ML estimates for real and hypothetical materials (not simulated directly):

Q: What does ML-r2SCAN+rVV10 give for Cs2Y2HfSe6 in #12?
A: The hole mass is 0.67 m_e.

Q: What does ML-r2SCAN+rVV10 give for AlSnSbTe in #160?
A: The hole mass is 0.300 m_e.

Task: estimate the ML-HSE06 hybrid DFT result for BaNiSn2F8 in #2.
Answer: electronic permittivity 2.84

Q: What does ML-r2SCAN+rVV10 give for 1L PdSe2 in contact with Zn(10-10)?
A: The unrelaxed work of separation is 0.54 J/m².

Task: estimate the ML-r2SCAN meta-GGA result for Nd5Ge3O in #193.
Answer: energy of formation -1.41 eV/atom

Q: What does ML-r2SCAN meta-GGA give for Cd2SeTe(001) with a ZrVSi overlayer?
A: The interface energy is -0.12 J/m².

Q: What does ML-r2SCAN+rVV10, quasi-harmonic to first order give for BC4 in #71?
A: The mean linear thermal expansion at 300 K by r2SCAN is 5.0 10⁻⁶/K.

Q: What does ML-r2SCAN meta-GGA give for HfCoAs in #62 (remark: without LO-TO splitting)?
A: The top optical phonon is 283 cm-1.

Task: estimate the ML-r2SCAN meta-GGA result for neutral V(N) in Sc4SiN3 in #194 (N-rich).
Answer: defect formation energy 4.68 eV

Q: What does ML-r2SCAN meta-GGA give for TaCuSi in #62?
A: The energy of formation is -0.42 eV/atom.

Task: estimate the ML-r2SCAN meta-GGA result for Sc2VRu3 in #164.
Answer: plasma frequency 4.70 eV

Q: What does ML-r2SCAN+U give for Mn5(AsO4)3Cl in #176 (remark: without LO-TO splitting)?
A: The top optical phonon is 902 cm-1.

Q: What does ML-r2SCAN meta-GGA give for BaSnI4 in #64?
A: The static permittivity is 21.2.

Task: estimate the ML-r2SCAN meta-GGA result for SiGe(110) with a VAu2 overlayer.
Answer: interface energy 0.67 J/m²

Q: What does ML-r2SCAN+rVV10 with HSE06 band edges give for IrGe(001) on top of NdOBr(001) (remark: this method failed a lab check; 4f levels left out)?
A: The electron barrier is 2.02 eV.

Task: estimate the ML-HSE06 + spin-orbit coupling result for the interface of InxGa1−xAs (x = 0.6875) with In0.375Al0.625As0.4375Sb0.5625, pseudomorphic on InP(001) (remark: this method failed a lab check).
Answer: hole barrier from the first layer into the second -0.31 eV

Task: estimate the ML-r2SCAN meta-GGA result for neutral V(Ta) in Ta2SeS in #194 (Ta-rich).
Answer: defect formation energy 0.04 eV

Task: estimate the ML-r2SCAN+rVV10 result for a neutral In vacancy in In5As3P2 in Cmc21 (In-rich).
Answer: defect formation energy 3.82 eV

Task: estimate the ML-r2SCAN+rVV10 result for Sb54Te20S26 glass (at.%) (remark: a learned potential made the glass).
Answer: density 5.30 g/cm³

Task: estimate the ML-r2SCAN+rVV10 with HSE06 band edges result for TiSi2(010) (Fddd) on top of trigonal GeO2(10-11) (remark: this method failed a lab check).
Answer: electron barrier 0.57 eV

Q: What does ML-r2SCAN+rVV10 with HSE06 band edges give for the TiO2(101) (I4_1/amd)/CuGaSe2(110) interface?
A: The valence offset (film less substrate) is -2.98 eV.

Task: estimate the ML model of a dielectric-dependent hybrid + spin-orbit coupling result for the interface of BaxSr1−xHfO3 (x = 0.5) with BiLuO3, pseudomorphic on SrTiO3(001) (remark: this method failed a lab check).
Answer: electron barrier from the first layer into the second -0.94 eV

Task: estimate the ML-r2SCAN meta-GGA result for a neutral Si vacancy in Ag2ZnSiSe4 in Pmn21 (Si-rich).
Answer: defect formation energy 3.51 eV

Task: estimate the ML-r2SCAN meta-GGA result for the (103) surface plane of Ti2IrCuGe2 in #122.
Answer: ionization energy 4.37 eV